ML-r²SCAN+U gives GaK₃O₄ in Fmm2 (T = 300 K) an isotopically pure lattice thermal conductivity of 1.26 W/mK. ML-r2SCAN gives ZrGeO3 in P-31m (temperature: 300) a directionally averaged lattice thermal conductivity κ_l at 300 K for a monoisotopic composition (Peierls–Boltzmann equation, r2SCAN) of 7.1 W/mK. ML-r²SCAN+rVV10 gives BaAg₂GeTe₄ in Pc a directionally averaged lattice thermal conductivity κ_l at 300 K for a monoisotopic composition (Peierls–Boltzmann equation, r2SCAN) of 0.298 W/mK. ML-r2SCAN predicts that SnMgN₂ in I4₁/amd has a directionally averaged lattice thermal conductivity κ_l at 300 K for a monoisotopic composition (Peierls–Boltzmann equation, r2SCAN) of 16.2 W/mK. ML-r2SCAN gives TaLi₃O₄ in C2/m (T = 300 K) an isotopically pure lattice thermal conductivity of 2.84 W/mK. ML-r2SCAN gives Ag₅LaSr₂S₆ in Pna2₁ (T = 300 K) an isotopically pure lattice thermal conductivity of 0.47 W/mK. ML-r2SCAN predicts that Nb₃GaN₆ in Cmc2₁ has a directionally averaged lattice thermal conductivity κ_l at 300 K for a monoisotopic composition (Peierls–Boltzmann equation, r2SCAN) of 7.5 W/mK. ML-r2SCAN gives ZnSiF₆ in R3̄ (T = 300 K) an isotopically pure lattice thermal conductivity of 5.5 W/mK. ML-r2SCAN gives Tl3Ac2BiS6 in C2/m (temperature: 300) a directionally averaged lattice thermal conductivity κ_l at 300 K for a monoisotopic composition (Peierls–Boltzmann equation, r2SCAN) of 0.72 W/mK. ML-r²SCAN+rVV10 predicts that InAlLi₂TeSeS₂ in P1̄ (T = 300 K) has an isotopically pure lattice thermal conductivity of 5.0 W/mK. ML-r2SCAN predicts that Li6Sc3H18Pb3O23 in P21 (at 300 K) has an isotopically pure lattice thermal conductivity of 2.34 W/mK. ML-r2SCAN predicts that Rh₂Sc₁₄I₂₁Br₃ in Pm has a directionally averaged lattice thermal conductivity κ_l at 300 K for a monoisotopic composition (Peierls–Boltzmann equation, r2SCAN) of 0.65 W/mK. ML-r2SCAN gives La₅CuO₈ in F4̄3m (T = 300 K) an isotopically pure lattice thermal conductivity of 1.99 W/mK. ML-r2SCAN predicts that Al₇ScP₈ in P4̄m2 (temperature: 300) has a directionally averaged lattice thermal conductivity κ_l at 300 K for a monoisotopic composition (Peierls–Boltzmann equation, r2SCAN) of 42 W/mK. ML-r²SCAN+U gives Zn2NiPtO6 in P21/c (at 300 K) an isotopically pure lattice thermal conductivity of 4.5 W/mK. ML-r²SCAN+U gives Co₁₁Mg₂O₃F₂₅ in P1 (T = 300 K) an isotopically pure lattice thermal conductivity of 4.1 W/mK.